Q: What does ML-r2SCAN+rVV10 give for Y₂InSbP (P2₁3, no. 198)?
A: The E_form (SOC) is -1.1 eV per atom.

Q: What does ML-r²SCAN give for La2PtAu3Sn4 (P-4m2)?
A: The E_form (SOC) is -0.7 eV per atom.